tetragonal CuHg2GaS4 in #82, lithium atom occupying a mercury lattice site by ML-HSE06 (remark: further charges may be stable) => (0/−1) charge transition level above the VBM 0.0 eV